{"formula": "ZrTiLa2", "sg": "P4/mmm", "xc": "ML-r2SCAN", "imaginary part of the dielectric constant due to interband transitions at 0.5 eV": 89}
{"formula": "Fr2Rb2TiO2", "sg": "C2/m, monoclinic", "xc": "ML-r²SCAN+rVV10", "imaginary part of the dielectric constant due to interband transitions at 0.5 eV": 10.5}
{"formula": "NbCuTeSe", "sg": "Pmna, orthorhombic", "xc": "ML-r²SCAN+rVV10", "imaginary part of the dielectric constant due to interband transitions at 0.5 eV": 12.3}
{"formula": "ZrNb2As", "sg": "Cmcm", "xc": "ML-r2SCAN", "imaginary part of the dielectric constant due to interband transitions at 0.5 eV": 50}
{"formula": "ScTiRuIr", "sg": "F-43m", "xc": "ML-r2SCAN", "imaginary part of the dielectric constant due to interband transitions at 0.5 eV": 53}
{"formula": "LaAu2InGe", "sg": "P4/nmm, tetragonal", "xc": "ML-r2SCAN", "imaginary part of the dielectric constant due to interband transitions at 0.5 eV": 44.5}
{"formula": "LaPd14Ru", "sg": "P4/mmm, tetragonal", "xc": "ML-r2SCAN", "imaginary part of the dielectric constant due to interband transitions at 0.5 eV": 117}
{"formula": "BaGa7Cu9Hg12Pd", "sg": "P4/nmm, tetragonal", "xc": "ML-r2SCAN", "imaginary part of the dielectric constant due to interband transitions at 0.5 eV": 118}